ML-rev-vdW-DF2 gives rhombohedral Y$_{3}$Te$_{4}$ (R3m, rhombohedral) an E$_{form}$ of -1.36 eV atom⁻¹.
ML-r2SCAN+rVV10 with HSE06 band edges predicts that Pb (001)/ZnAl$_{2}$O$_{4}$ (001) (spinel type) has an n-type barrier height of 2.37 eV.
ML-DFT (r2SCAN) gives orthorhombic Ti$_{5}$In$_{6}$Zn (Immm, orthorhombic) a plasma frequency ω$_{p}$ of 2.36 eV.
ML-r2SCAN+rVV10 with HSE06 band edges predicts that Bi (0001)/La$_{2}$SiO$_{5}$ ($\bar{1}$01) (X1 oxyorthosilicate type) has an n-type barrier height of 3.26 eV.
ML-DFT (r2SCAN) gives neutral $\mathrm{v_{Mg}}$ in trigonal Ba$_{3}$MgTaNbO$_{9}$ (P3m1, trigonal) (at the Mg-rich extreme) a ΔE$_{f}$ of 9.25 eV.
ML-hybrid DFT (HSE06) gives amorphous Al86Y8Sr6 oxynitride with 14% N (remark: a learned potential made the glass) an estimated electronic band gap taking tail states into account of 4.28 eV.
ML-r2SCAN+rVV10 gives monoclinic Ga$_{13}$H$_{12}$BrTa$_{3}$O$_{4}$ (Cc, monoclinic) an estimated energy gap of 0.00 eV.
ML-DFT (r2SCAN) gives tetragonal SrNiRhP$_{2}$ (I$\bar{4}$m2, tetragonal) a plasma frequency ω$_{p}$ of 4.27 eV.
ML-DFT (r2SCAN) predicts that the (311) surface of ScLa2N2 (C2/m) has an E$_{vac}$ − E$_{F}$ of 2.46 eV.
ML-r2SCAN+rVV10 predicts that an orthorhombic Na$_{3}$Au$_{5}$S$_{4}$(100) slab (Ccc2, orthorhombic) has a specific surface energy of 0.47 J m-2.
ML-r2SCAN+rVV10 predicts that tetragonal ordered Hg$_{0.5}$Cd$_{0.5}$Se (P$\bar{4}$m2, tetragonal) (temperature: 300) has a r2SCAN-BTE orientationally averaged lattice thermal conductivity at 300 K in the isotopically pure limit of 0.76 W/(m K).
ML-DFT (r2SCAN) predicts that a monoclinic AuSb$_{2}$Se(311) slab (C2/m, monoclinic) has an E$_{vac}$ − E$_{F}$ of 4.54 eV.
an ML model of the study of a defect (r2SCAN, against HSE06's band edges) gives $\mathrm{Si_{Ag}}$ in monoclinic Ag$_{2}$Ta$_{4}$O$_{11}$ (C2/c, monoclinic) (remark: further charges may be stable) a defect formation energy for a midgap Fermi level, minimized over the allowed atomic chemical potentials of 3.12 eV.
ML-DFT (r2SCAN) gives Ba3LaNi2Mo2N4 (P-4) an E$_{form}$ of -0.73 eV atom⁻¹.
ML-DFT (r2SCAN) predicts that monoclinic ThZr$_{3}$C$_{2}$N$_{2}$ (P2$_{1}$/m, monoclinic) has a shear elastic modulus of 144 GPa.
ML-r2SCAN with HSE06's shift gives melt-quenched amorphous Al$_{2}$O$_{3}$-Na$_{2}$O (molar ratio 74:26) (remark: a learned potential made the glass; this method failed a lab check) an estimated optical band gap (Tauc) of 5.17 eV.
ML-r2SCAN+rVV10 predicts that Ge20H16N4O16Pr2 (F-43m) has a bulk modulus B of 41.2 GPa.
ML-hybrid DFT (HSE06) predicts that an orthorhombic perovskite ScVO$_{3}$(001) slab (from the bulk band edges) has an E$_{vac}$ − E$_{VBM}$ of 5.11 eV.
ML-DFT (r2SCAN) predicts that tetragonal K$_{2}$ZnTiSe$_{4}$ (I$\bar{4}$2m, tetragonal) has an E$_{form}$ of -1.28 eV atom⁻¹.
ML-DFT (r2SCAN) predicts that Cu3VSe4 (Fmm2) has a shear elastic modulus of 23.2 GPa.
ML-r2SCAN+rVV10 predicts that an orthorhombic RbLuBeS$_{3}$(041) slab (Cmcm, orthorhombic) has an E$_{vac}$ − E$_{VBM}$ of 5.17 eV.
ML-r2SCAN with HSE06 band edges predicts that a B atom occupying a Zn lattice site in ZnGeSbP (I2$_{1}$2$_{1}$2$_{1}$) (remark: further charges may be stable) has a trap level E$_{t}$ − E$_{v}$ (1+/0) of 0.73 eV.
ML-hybrid DFT (HSE06) predicts that monoclinic Sr$_{2}$CaMgS$_{4}$ (P2/m, monoclinic) has an estimated energy gap of 3.49 eV.
an ML model of the study of a defect (r2SCAN, against HSE06's band edges) gives $\mathrm{K_{Ba}}$ in tetragonal ordered Ba$_{0.75}$Sr$_{0.25}$HfO$_{3}$ (I4mm, tetragonal) (remark: further charges may be stable) a defect formation energy for a midgap Fermi level, minimized over the allowed atomic chemical potentials of -0.86 eV.
ML-HSE06 + SOC predicts that the In$_{x}$Ga$_{1-x}$P (x = 0.875)–Al$_{0.25}$Ga$_{0.75}$As$_{0.625}$Sb$_{0.375}$ heterointerface (substrate: GaAs(001)) (remark: this method failed a lab check) has a barrier height for holes going from In$_{0.875}$Ga$_{0.125}$P to Al$_{0.25}$Ga$_{0.75}$As$_{0.625}$Sb$_{0.375}$ of -0.77 eV.
ML-r2SCANh gives monoclinic SiBi$_{3}$Te$_{2}$H$_{3}$Se$_{3}$ (C2, monoclinic) an E$_{form}$ of -0.25 eV atom⁻¹.
ML-DFT (r2SCAN) predicts that monoclinic Hf$_{5}$Sb (C2/m, monoclinic) has an E$_{form}$ of -0.19 eV atom⁻¹.
ML-r2SCAN+rVV10 predicts that the (0001) surface of YSc7In21Pd3 (P-6) has a specific surface energy of 1.06 J m-2.
ML-DFT (r2SCAN) predicts that ErS on 3C-SiC(001) has an interfacial energy of 1.73 J m-2.
ML-HSEsol gives monoclinic Y$_{2}$Ho$_{12}$As$_{11}$Br$_{4}$ (C2/m, monoclinic) (remark: 4f levels left out) an estimated energy gap of 0.00 eV.
ML-r2SCAN+rVV10 gives CaNb$_{2}$O$_{4}$ (100) grown on MgIn$_{2}$S$_{4}$ (100) (remark: this method failed a lab check) an interfacial work of separation of 1.35 J m-2.
ML-DFT (r2SCAN) predicts that Ca2ZnGa5Ge3N11 (P-1) has an electronic part of the relative permittivity at the r²SCAN level of 5.31.